Neural-network predictions for known or invented materials

With ML-r2SCAN, we obtain for ThRu2Se2 [P3221] a magnetic moment of 0.000 μB/atom.

Calculations on Zn(OH)Br [#1] with ML-r2SCAN yield a magnetic moment of 0.000 μB/atom.

Calculations on La₃Y₂Mg₃ [#71] with ML-r2SCAN yield a magnetic moment of 0.002 μB/atom.

With ML-r²SCAN+rVV10, we obtain for MgBe13Te14 [P3] a magnetic moment of 0.000 μB/atom.